Estimates, from a fitted model

For each compound: ML-estimated band gap [eV]; ML-estimated Debye temperature [K]
LiCa₃SbTe₆ 0.81 184
La₄Ni₅Si₄O₂₂ 1.77 475
InGa0.95Er0.05S3 2.70 250
PS₀.₆Se₃Te₀.₄Y 1.79 199
Cs₁.₉Rb₀.₁PtI₆ 1.30 105
Cd8S6I3Br 2.45 170
Ag₃SCl₀.₆₂I₀.₃₈ 1.13 143
Ba3LaNb2.25Ta0.75O12 (R-3) 4.00 373
BaAl2GeS6 3.53 292
scandium bromide (ScBr₃) 3.95 165
Cs4CuSb2I12 1.25 108
Rb6MgSe4 2.57 155
CBr 3.58 168
K0.25Li0.75HoS2 3.58 304
Co0.8Ni0.2P3 0.29 626
Cs₂InGaS₄ 3.50 175
Gd₃Y₂Al₃S₁₂ 2.58 314
Ba₃Bi₄S₉ 1.21 206
CuSi₄Bi₂O₁₂ 3.18 393
Y2.9Tb0.1Ni0.5SiS7 (P63) 2.00 340
LuTiO₃ perovskite 1.36 438
KGaSe₃ 2.09 175
BaAl2As2 1.01 295
Cs₂Ge₃(AsS₅)₂ 2.64 193
Sr₀.₀₁Mn₀.₉₉P₂O₆ 5.82 449
Gd₀.₉₅Eu₀.₀₅H₃O₃ 5.68 387
LaErV2O8 3.45 383
Zn(GdO3)2 4.51 364
Ga1.9Ag0.1S2.9 2.82 304
Ge0.131Sn0.797Mn0.0662Ni0.0058Te 0.36 181
ErP₂RhO₈ (#141) 2.73 469
Rb₂NbNaSe₄ 2.42 142